# Approximate values from a learned model for real and hypothetical materials

| Compound | Symmetry | Functional | Clamped-ion permittivity ε_∞ computed with the r2SCAN functional |
|---|---|---|---|
| trigonal AlSiS3 | P-31m | ML-r2SCAN meta-GGA | 5.65 |